Machine-learning estimates (not first-principles results)

ML-r2SCAN meta-GGA run on Ba4Zn2Al3 (C2/m) finished: ε′(633 nm) = -1.6
ML-r2SCAN meta-GGA run on PuScS (P3m1) finished: ε′(633 nm) = 0.4
ML-r2SCAN meta-GGA run on Nb₅Sc₄Fe (P4/mmm) finished: ε′(633 nm) = -4.7
ML-r2SCAN meta-GGA run on Sc₂PtCu (R3̄m) finished: ε′(633 nm) = -4.6
ML-r2SCAN meta-GGA run on Sc₂Pt₄Au₅ (Fmmm) finished: ε′(633 nm) = -1.8
ML-r2SCAN meta-GGA run on Fe2Ni2Ge (R-3m) finished: ε′(633 nm) = -3.0
ML-r2SCAN meta-GGA run on Y₂Ir₂In (C2/c) finished: ε′(633 nm) = 2.9
ML-r2SCAN meta-GGA run on Mg₂Hf₂Sn (Cmmm) finished: ε′(633 nm) = -2.6
ML-r2SCAN meta-GGA run on MgGa₃ (Pmm2) finished: ε′(633 nm) = -45.9
ML-r2SCAN meta-GGA run on La₂PdCu₃Ge₄ (P4̄m2) finished: ε′(633 nm) = -0.7
ML-r2SCAN+rVV10 run on La₄As₂PTe (P2/m) finished: ε′(633 nm) = 9.6
ML-r2SCAN meta-GGA run on Ti₁₀Fe₁₇Cu₃Pt₉ (C2/c) finished: ε′(633 nm) = 1.4
ML-r2SCAN+rVV10 run on Ba₂Sn₂Sb₂As (C2/m) finished: ε′(633 nm) = 8.9
ML-r2SCAN+rVV10 run on Sr2GaSi (R3m) finished: ε′(633 nm) = 5.5
ML-r2SCAN meta-GGA run on YNi₂Ga₂ (P4/nmm) finished: ε′(633 nm) = -7.1
ML-r2SCAN meta-GGA run on Y₈AgGe₅ (I4̄) finished: ε′(633 nm) = 1.7
ML-r2SCAN meta-GGA run on Sc₆Rh₅In₇ (P6₃/mcm) finished: ε′(633 nm) = -1.2
ML-r2SCAN meta-GGA run on Ti6ZrTe2 (P-62m) finished: ε′(633 nm) = -2.2
ML-r2SCAN meta-GGA run on Sc₅Ti₄Ga (P4/mmm) finished: ε′(633 nm) = -0.6
ML-r2SCAN meta-GGA run on Zr₂WN₂ (P4/nmm) finished: ε′(633 nm) = -1.7
ML-r2SCAN meta-GGA run on La₂Pd₅Mg₂ (P4/mmm) finished: ε′(633 nm) = -2.3
ML-r2SCAN meta-GGA run on Li₃Sc₄S₈ (C2/m) finished: ε′(633 nm) = 5.2
ML-r2SCAN meta-GGA run on Ca₂Se₃Pt₂ (C2/m) finished: ε′(633 nm) = 4.4
ML-r2SCAN+rVV10 run on TaNb₂VTe₈ (P3̄m1) finished: ε′(633 nm) = 6.8
ML-r2SCAN meta-GGA run on Ba₂IrGe₃Sn₄ (P4̄m2) finished: ε′(633 nm) = -1.5
ML-r2SCAN meta-GGA run on SrLa₇Ga₄Si₁₂ (Imm2) finished: ε′(633 nm) = -0.1
ML-r2SCAN meta-GGA run on ZrAl7 (Fm-3m) finished: ε′(633 nm) = -20.8
ML-r2SCAN meta-GGA run on Nb₅Ru₆In (P2/m) finished: ε′(633 nm) = 12.4
ML-r2SCAN meta-GGA run on Be₂Pt₃CuHf₄ (P4̄m2) finished: ε′(633 nm) = -0.2
ML-r2SCAN meta-GGA run on Hf₄Sc₇Sn₃Pd₆Ru₅ (R3̄m) finished: ε′(633 nm) = 4.5
ML-r2SCAN meta-GGA run on Sc3Ni (Pnma) finished: ε′(633 nm) = -0.1
ML-r2SCAN meta-GGA run on SrSc₂Si₂ (I4/mmm) finished: ε′(633 nm) = 8.1